Estimates, from a fitted model

Columns: ML-estimated fundamental band gap [eV]; ML-estimated thermal conductivity k [W/(m K)]; ML-estimated coefficient of thermal expansion [10⁻⁶/K]; ML-estimated shear modulus [GPa]
BaSnSeO₆, 4.06, 4.2, 8.9, 40.0
K₃Er(AsS₄)₂, 2.25, 1.0, 26.9, 10.0
DyK3As2S8, 2.23, 1.0, 26.7, 9.7
Na₀.₂Cs₀.₈Ag₂PS₄, 2.99, 0.35, 16.2, 13.5
KNaTe₀.₉₄S₀.₀₆, 2.60, 1.3, 33.3, 10.5
MnP₀.₃Ta₀.₇Se₃, 1.31, 2.4, 11.7, 21.5
Mn₀.₀₆TePb₀.₉₄, 0.37, 1.7, 19.5, 22.8
Zr2Au2O7, 2.42, 5.0, 6.0, 71